Surrogate-model predictions

When Fm-3m TaC(100) on F-43m CdTe(110) is calculated with surrogate r²SCAN+rVV10 (remark: this method failed a lab check: work of separation), the W$_{sep}$ is 0.71 J m⁻².
When Bi (0001)/β-NaFeO2-type LiGaO$_2$ (010) is calculated with surrogate r²SCAN+rVV10 (remark: this method failed a lab check: a work of adhesion's change between two substrates), the W$_{sep}$ is 0.43 J m⁻².